# Estimates from a network trained on simulations for possibly hypothetical materials (not simulated directly)

[ML-DFT (r2SCAN)] HoRh₃N [Pm-3m]: elastic constant (C12) = 163 GPa
[ML-r2SCAN+SOC] Cs2LaScMo2O10 [P-1]: valence spin splitting = 0.00 meV
[ML-DFT (r2SCAN)] CaCeN₂ [I4₁/amd]: Debye temperature of the mean phonon frequency = 502 K
[ML-DFT (r2SCAN)] Y₄Ag₃Au₂ [P-3m1]: rms Fermi velocity = 3.66 ×10⁵ m/s
[ML-DFT (r2SCAN)] Ca2Mg4Zr9Zn6Ru3 [P-42m]: lowest plasmon = 14.0 eV
[ML-r2SCAN+rVV10] YHf₄Mn₂Mo₆Se₈ [R3]: sunlight absorbed by an opaque piece = 55.9 %
[ML-r2SCAN shifted to the HSE06 gap] Ca₂O₂(O₂) [Amm2]: onset of direct absorption at 1 per μm = 5.37 eV
[ML-r2SCAN+rVV10] H4C3N2O3 [P-31m]: minimum lattice thermal conductivity = 1.28 W/(m K)